Estimated by a model fitted to DFT

ML-estimated HSE06 gives interstitial Cu next to an extra Mn atom between lattice sites in diamond cubic Si in Fd-3m (remark: shallow levels aren't counted) a thermodynamic charge transition level (+2/+1) from the valence band of 0.52 eV.
ML-HSE06 gives Te on F's site next to Y on Ca's site in fluorite CaF2 (remark: shallow levels aren't counted) a location of ε(+3/+2) above the valence band edge of 1.85 eV.